Machine-learning estimates, not calculations

Compound & Functional & Remark & Result \\
\hline
Im-3m Ta(110) on P6/mmm HfB2(0001) & ML-estimated r2SCAN+rVV10 & - & work of separation (WoS) 7.12 J/m2 \\
A15 Nb$_{3}$Au(110)/orthorhombic platinum silicide (101) interface & ML-estimated r2SCAN+rVV10 & - & work of separation (WoS) 4.13 J/m2 \\
tetragonal ditantalum boride (211)/Td-TaIrTe$_{4}$(001) interface & ML-estimated r2SCAN+rVV10 & - & work of separation (WoS) 1.42 J/m2 \\
cubic scandium antimonide (100)/orthorhombic scandium monogermanide (001) interface & ML-estimated r2SCAN+rVV10 & - & work of separation (WoS) 1.16 J/m2 \\
hexagonal Ti$_{3}$Se$_{4}$(10-10)/tetragonal bismuth oxyselenide (103) interface & ML-estimated r2SCAN+rVV10 & this method failed a lab check: work of separation & work of separation (WoS) 1.42 J/m2 \\
FeB-type zirconium monogermanide (010)/1T-PtTe$_{2}$(0001) interface & ML-estimated r2SCAN+rVV10 & - & work of separation (WoS) 1.31 J/m2 \\
B2 HoRh(110)/rhombohedral RbHoSe$_{2}$(10-14) interface & ML-estimated r2SCAN+rVV10 & this method failed a lab check: work of separation & work of separation (WoS) 1.05 J/m2 \\
F-43m InAs(111)A on P63/mmc BN(0001) & ML-estimated r2SCAN+rVV10 & - & work of separation (WoS) 0.35 J/m2 \\
P63/mcm Ti5Si3(10-10) on Fm-3m Co(110) & ML-estimated r2SCAN+rVV10 & - & work of separation (WoS) 4.74 J/m2 \\
L10 platinum manganese (001)/L-Mg$_{2}$NF(001) interface & ML-estimated r2SCAN+rVV10 & this method failed a lab check: work of separation & work of separation (WoS) 1.83 J/m2 \\
CsCl-type HoHg(111)/cubic ruthenium aluminide (100) interface & ML-estimated r2SCAN+rVV10 & - & work of separation (WoS) 4.1 J/m2 \\
rock-salt terbium monotelluride (100)/fcc gold(111) interface & ML-estimated r2SCAN+rVV10 & - & work of separation (WoS) 1.7 J/m2 \\
orthorhombic dicobalt silicide (101)/trirutile magnesium tantalate (101) interface & ML-estimated r2SCAN+rVV10 & this method failed a lab check: work of separation & work of separation (WoS) 1.36 J/m2 \\
tetragonal zinc germanium phosphide (110)/half-Heusler DyNiSb(110) interface & ML-estimated r2SCAN+rVV10 & - & work of separation (WoS) 1.67 J/m2 \\
P63/mmc Nb2GaC(10-10) on Pmn21 WTe2(001) & ML-estimated r2SCAN+rVV10 & - & work of separation (WoS) 0.93 J/m2 \\
P21/m TaS3(10-1) on Pm-3n V3Sb(110) & ML-estimated r2SCAN+rVV10 & - & work of separation (WoS) 3.88 J/m2 \\
fcc aluminum(100)/cubic dysprosium dihydride (111) interface & ML-estimated r2SCAN+rVV10 & - & work of separation (WoS) 1.44 J/m2 \\
L12 trinickel silicide (100)/tetragonal Ca$_{4}$Sb$_{2}$O(001) interface & ML-estimated r2SCAN+rVV10 & this method failed a lab check: work of separation & work of separation (WoS) 2 J/m2 \\
hexagonal tungsten carbide (10-10)/cubic calcium sulfide (100) interface & ML-estimated r2SCAN+rVV10 & this method failed a lab check: work of separation & work of separation (WoS) 0.65 J/m2 \\
cubic dysprosium dihydride (111)/orthorhombic Zr$_{2}$Se(010) interface & ML-estimated r2SCAN+rVV10 & - & work of separation (WoS) 1.8 J/m2 \\
Y(0001) on WB(110) (α-MoB structure) & ML-estimated r2SCAN+rVV10 & this method has passed no lab check, and failed one on pairs that react & interfacial cleavage energy 3.57 J/m2 \\
bcc potassium(100)/cementite-type Cr$_{3}$C(011) interface & ML-estimated r2SCAN+rVV10 & - & work of separation (WoS) 0.97 J/m2 \\
pyrite-type palladium diarsenide (110)/orthorhombic strontium zirconate (001) interface & ML-estimated r2SCAN+rVV10 & this method failed a lab check: work of separation & work of separation (WoS) 1.14 J/m2 \\
tetragonal yttrium disilicide (001)/cubic platinum diphosphide (100) interface & ML-estimated r2SCAN+rVV10 & this method failed a lab check: work of separation & work of separation (WoS) 2.11 J/m2 \\
R-3m Pt3Te4(0001) on P42/mnm TaO2(110) & ML-estimated r2SCAN+rVV10 & - & work of separation (WoS) 0.63 J/m2 \\
tetragonal hafnium dihydride (101)/tetragonal copper cadmium tin sulfide (001) interface & ML-estimated r2SCAN+rVV10 & this method failed a lab check: work of separation & work of separation (WoS) 1.29 J/m2 \\
P4132 Ta3Al2C(100) on Pbam Y4C5(110) & ML-estimated r2SCAN+rVV10 & - & work of separation (WoS) 3.17 J/m2 \\
P42/mnm IrO2(101) on Pm-3m TbZn(100) & ML-estimated r2SCAN+rVV10 & - & work of separation (WoS) 5.61 J/m2 \\
zircon-type terbium arsenate (100)/tetragonal copper gallium diselenide (110) interface & ML-estimated r2SCAN+rVV10 & - & work of separation (WoS) 0.54 J/m2 \\
P4/mmm CoPt(001) on P6222 NbSi2(10-11) & ML-estimated r2SCAN+rVV10 & - & work of separation (WoS) 4.43 J/m2 \\
orthorhombic calcium hydride (001)/zircon-type gadolinium vanadate (110) interface & ML-estimated r2SCAN+rVV10 & - & work of separation (WoS) 0.81 J/m2 \\
orthorhombic platinum silicide (011)/hexagonal YGa$_{2}$(10-11) interface & ML-estimated r2SCAN+rVV10 & - & work of separation (WoS) 2.1 J/m2 \\